| compound | symmetry | system | theory | remark | result |
|---|---|---|---|---|---|
| thallium mercury tungsten telluride Tl₁₆Hg₇WTe₁₆ | Cm | - | ML-DFT-r2SCAN | - | average lattice thermal conductivity κL at 300 K without isotope scattering (Boltzmann transport equation, r2SCAN) 0.240 W/m-K |
| gadolinium tungsten oxide GdWO₄ | I4₁/amd | - | ML-r2SCAN+U | - | mh* 4.2 mₑ |
| C17H16O4Te2 | C2/c | - | ML-r2SCAN+rVV10 | - | predicted electronic band gap 2.33 eV |
| bromine in nickel at 650 K | - | - | ML-DFT-r2SCAN | - | Gibbs free energy of grain boundary segregation -1.26 eV |
| thallium magnesium niobium chloride TlMgNbCl₆ | C2/c | - | ML-r2SCAN+U+rVV10 | - | formation energy -1.64 eV per atom |
| cubic strontium telluride (100)/cubic copper niobium selenide (110) junction | - | - | ML-r2SCAN+rVV10 with HSE06 band edges | - | valence-band edge of SrTe above that of Cu₃NbSe₄ 0.31 eV |
| Li4AlSi4Ni8Pd | I4/mmm | - | ML-r2SCAN, from the Fermi surface | - | mean plasma frequency 4.84 eV |
| Rb₃BP₂ | C2/c | - | ML-DFT-HSE06 | - | predicted electronic band gap 2.47 eV |
| lithium yttrium sulfide Li₅YS₄ | P2/m | - | ML-DFT-r2SCAN | - | high-frequency dielectric constant ε∞ (r2SCAN) 4.36 |
| Au₃Ge₅P₆ | I4̄3m | (110) facet, from the bulk band edges | ML-r2SCAN+rVV10 | - | IP 5.17 eV |
| C₂₂H₂₈MnN₆O₁₀W₂ | P1̄ | - | ML-r2SCAN+rVV10 | - | electron effective mass 7.0 mₑ |
| aluminum phosphide (001)/Ta₃B₄ interface | - | - | ML-DFT-r2SCAN | - | interfacial energy γ 1.71 J m-2 |
| neptunium aluminum copper selenide Np₉Al₃Cu₈Se₄ | P4mm | - | ML-DFT-r2SCAN | without LO-TO splitting | highest phonon wavenumber at q = 0 (without LO–TO splitting) 269 cm^-1 |
| Co₂In₄MnPuK₆ | R3 | (011̄2) facet | ML-DFT-r2SCAN | - | electron work function 2.11 eV |
| fcc gold (111)/orthorhombic Ag₂BaSnS₄ (010) contact, lattice match 2 | - | - | ML-r2SCAN+rVV10 with HSE06 band edges | this method failed a lab check | Schottky barrier Φn 0.99 eV |
| half-Heusler niobium iron antimonide (110)/fcc platinum (111) interface | - | - | ML-r2SCAN+rVV10 | this method failed a lab check | work of separation 4.43 J m-2 |
| silicon (110)/Sc₂Sb interface | - | - | ML-r2SCAN with HSE06 band edges | this method failed a lab check | Schottky barrier Φn 0.29 eV |
| a-Al₂O₃/Mo₃Lu interface | - | - | ML-DFT-r2SCAN | a learned potential made the glass; this method failed a lab check | gate electrode EWF 3.57 eV |
| scandium yttrium silicide ScY₂Si₆ | P6/mmm | (112̄1) facet | ML-DFT-r2SCAN | - | electron work function 4.04 eV |
| CuBaSF | P4/nmm | Ni-on-Cu substitution | ML-DD-RSH-CAM | further charges may be stable | trap level Et − Ev (+/0) 1.74 eV |
| Ge₁₉Si₂₂Te₁₈Se₄₁ glass | - | - | ML-r2SCAN+D3 | a learned potential made the glass | formation energy E_f -0.17 eV per atom |
| cesium carbide Cs₂C₁₁ | Pmn2₁ | - | ML-DFT-r2SCAN | - | electrical resistivity at 300 K 12.5 μΩ cm |
| gallium aluminum arsenide GaAl₄As₅ | I4mm | - | ML-DD-r2SCANH with spin-orbit coupling | - | predicted electronic band gap 1.98 eV |
| Cr4MoSe8 | F-43m | - | ML-DFT-r2SCAN | without LO-TO splitting | highest phonon wavenumber at q = 0 (without LO–TO splitting) 295 cm^-1 |